Machine-learning estimates, not calculations

sapphire (Al2O3), H_i interstitial beside W replacing an Al atom by ML-predicted HSE06 (remark: shallow levels aren't counted) → ε(+1/0) measured down from the conduction band edge 3.61 eV
cuprite (Cu2O), La on Cu's site next to Sb on Cu's site by surrogate HSE06 (remark: shallow levels aren't counted) → ε(+3/+2) measured down from the conduction band edge 1.83 eV